Surrogate-model predictions

Crystal & Symmetry & Case & Theory & Remark & Result \\
\hline
wurtzite AlN & - & vacant Al site next to a single Al vacancy & ML-estimated HSE06 & shallow levels aren't counted & energy of the -4/-5 transition above the valence band top 3.67 eV \\
α-quartz SiO2 & P3221 & C_O-V_Si pair & ML-predicted HSE06 & - & pair binding energy at total charge -2 5.29 eV \\
GaAs & - & interstitial Co in charge state 0, zinc-blende & surrogate r2SCAN & - & activation energy for migration 0.29 eV \\
2H-MoS2 & P63/mmc & Al substituting for Mo in the first coordination shell of interstitial O & ML-HSE06 & shallow levels aren't counted & ε(0/-1) above the valence band maximum 0.07 eV \\
monoclinic HfO2 & - & nearest-neighbour configuration of the Ti_Hf substitutional defect and the K_Hf substitutional defect & estimated HSE06 & - & pair binding energy at total charge -1 1.01 eV \\
rock-salt MgO & - & Li on Mg's site next to Y on Mg's site & ML-HSE06 & - & neutral binding energy 6.63 eV \\
α-Al2O3 & R-3c & first-neighbour pair formed by Ga at a site normally held by Al and the Se_O substitutional defect & estimated HSE06 & shallow levels aren't counted & 0/-2 level, VBM-referenced 7.23 eV \\
tetragonal SrTiO3 & - & Mg_Ti substitutional defect next to the Ca-on-Ti substitution & ML-estimated HSE06 & - & pair binding energy at total charge -4 -0.33 eV \\
β-Ga2O3 & - & Li at a Ga site next to a Si_O substitution & estimated HSE06 & shallow levels aren't counted & thermodynamic charge transition level (0/-2) from the valence band 3.66 eV \\
hexagonal BN & - & Lu_B substitution paired with an O_i interstitial & estimated HSE06 & shallow levels aren't counted & (+2/+1) level measured from the valence band maximum 0.24 eV \\
diamond (C) & - & single O atom replacing C paired with one Cl atom in an interstitial position at nearest-neighbour distance & estimated HSE06 & shallow levels aren't counted & ε(+1/0) referenced to the valence band edge 2.18 eV \\
crystalline InGaZnO4, with Ga and Zn ordered in rows & - & Si_In substitutional defect and a single O interstitial side by side & ML-predicted HSE06 & - & binding energy for Si_In(+1) + O_i(0) → Si_In–O_i(+1) 0.53 eV \\
wurtzite ZnO & P63mc & nearest-neighbor pair of Hf at a Zn site and an Ag_Zn substitution & surrogate HSE06 & shallow levels aren't counted & ε(+2/+1) − E_V 0.33 eV \\
sinoite (Si2N2O) & - & Ti_Si-V_O pair & ML-predicted HSE06 & shallow levels aren't counted & location of ε(+2/0) above the valence band edge 1.29 eV \\
rutile TiO2 & - & complex of substitutional zinc on the titanium sublattice and a Cr_i interstitial & estimated HSE06 & shallow levels aren't counted & position of the +4/+3 level above the VBM 0.16 eV \\
hafnon, HfSiO4 & - & As atom at an interstitial site with charge +1 & ML-predicted r2SCAN & - & activation energy for migration 0.73 eV \\
Ge & Fd-3m & Co atom at an interstitial site with charge 0, diamond-cubic & ML-r2SCAN & - & long-range migration barrier 0.2 eV \\
zinc-blende AlAs & F-43m & As monovacancy in the first coordination shell of Br on the As sublattice & surrogate HSE06 & - & binding energy (positive if they attract) (Br_As(0) + v_As(-1) → Br_As–v_As(-1)) 0.75 eV \\
zinc-blende GaP & - & 1NN complex of Ca substituting for Ga with the Cu_Ga substitutional defect & ML-predicted HSE06 & shallow levels aren't counted & transition level above valence band (-2/-3) 1.25 eV \\
4H-SiC & - & nearest-neighbor pair of substitutional sulfur on the carbon sublattice and sulfur substituting for carbon & ML-predicted HSE06 & shallow levels aren't counted & thermodynamic +4/+2 level above the valence band 1.51 eV \\
zinc-blende InP & - & O on P's site next to Ta on In's site & surrogate HSE06 & shallow levels aren't counted & transition level for +3/+2 relative to the VBM 0.29 eV \\
LaAlO3 & R-3c & W(i) [+4], rhombohedral & estimated r2SCAN & - & migration barrier 2.46 eV \\
bixbyite In2O3 & - & one Zn atom in place of a host In atom as a nearest neighbour of an extra K atom between lattice sites & ML-estimated HSE06 & - & binding energy (positive if they attract) (Zn_In(-1) + K_i(+1) → Zn_In–K_i(0)) 0.78 eV \\
wurtzite GaN & P63mc & interstitial Be next to interstitial vanadium (V, which isn't a vacancy) & ML-predicted HSE06 & shallow levels aren't counted & transition level above valence band (+4/+3) 1.32 eV \\